Values estimated by a neural network (not first-principles results):

[ML-r²SCAN+rVV10] B₂₄H₂₀VN₁₀O₂ (P1̄): 12 component of the elastic stiffness tensor in Voigt notation = 21 GPa